Machine-learning estimates, not calculations

1. β-Ga2O3 in C2/m, Se on O's site next to interstitial F: ML-estimated HSE06 (remark: shallow levels aren't counted) E(+3/+1) - E_VBM 1.11 eV
2. Ge, Br diffusing interstitially, 1- charge state: surrogate HSE06 migration barrier 1.17 eV
3. rutile SnO₂, Cr diffusing interstitially, 1+ charge state: surrogate r2SCAN migration barrier 0.31 eV
4. Si, vacancy-mediated W diffusion on the Si sublattice, 2- charge state: ML-predicted r2SCAN migration barrier 2.04 eV
5. GaN, defect pair of Mg substituting for Ga and a Ga vacancy defect: ML-HSE06 pairing energy (isolated defects minus complex) for neutral pair from neutral constituents 1.15 eV
6. monoclinic HfO₂ in P2₁/c, no. 14, defect pair of Cu substituting for Hf and F substituting for O: ML-HSE06 (remark: shallow levels aren't counted) E(−1/−2) - E_VBM 2.86 eV
7. ZnO, vacancy-mediated Y diffusion on the Zn sublattice, 1- charge state: ML-estimated r2SCAN migration barrier 1.32 eV
8. sinoite (Si₂N₂O), defect pair of Sn substituting for Si and Y substituting for Si: estimated HSE06 (remark: shallow levels aren't counted) E(+1/0) - E_VBM 0.62 eV